# Properties predicted by machine learning (not simulated directly)

Compound	Method	Remark	Contact angle [degrees]
NiAl(110) in contact with bismite-type Bi2O3(010)	ML-r2SCAN+rVV10	this method failed a lab check	123
Re(0001) in contact with scheelite-type CaWO4(112)	ML-r2SCAN+rVV10	this method failed a lab check	135
Mo(110) in contact with rhenium diboride-type ReB2(10−10)	ML-r2SCAN+rVV10	this method failed a lab check	50
Ga(010) in contact with SnO2-terminated cubic perovskite-type BaSnO3(001)	ML-r2SCAN+rVV10	this method failed a lab check	74
Li(110) in contact with B-terminated CuAl2-type W2B(001)	ML-r2SCAN+rVV10	this method failed a lab check	0
Ag(001) in contact with Hf-terminated aluminium diboride-type HfB2(0001)	ML-r2SCAN+rVV10	this method failed a lab check	0
Cu(001) on TiAl-ended Ti3AlC(001) (antiperovskite structure)	ML-r2SCAN+rVV10	this method failed a lab check	53
Na(110) in contact with B-terminated aluminium diboride-type NbB2(0001)	ML-r2SCAN+rVV10	this method failed a lab check	1
RuAl(110) in contact with antifluorite-type Li2O(110)	ML-r2SCAN+rVV10	this method failed a lab check	121
AgMg(110) in contact with wolframite-type InTaO4(−111)	ML-r2SCAN+rVV10	this method failed a lab check	66
Sb(0001) on Al-ended Nb2AlC(0001) (211 MAX structure)	ML-r2SCAN+rVV10	this method failed a lab check	0
Cd(0001) in contact with Pd-terminated delafossite-type PdCoO2(0001)	ML-r2SCAN+rVV10	this method failed a lab check	0
K(110) on HfSiO4(100) (zircon structure)	ML-r2SCAN+rVV10	this method failed a lab check	0
RuAl(110) in contact with caesium chloride-type RuSi(110)	ML-r2SCAN+rVV10	this method failed a lab check	55
Ag(111) on La2SiO5(−101) (X1 oxyorthosilicate structure)	ML-r2SCAN+rVV10	this method failed a lab check	116
Ru(0001) in contact with rock salt-type NaF(001)	ML-r2SCAN+rVV10	this method failed a lab check	151